A fitted model's guesses:

## Ta2TcRu [Fm-3m, No. 225]
ML-DFT (r2SCAN) results
bulk modulus B: 276 GPa

## Ba4CaLaSc6V12O45 [Pmmm]
ML-r2SCAN+U results
bulk modulus B: 88 GPa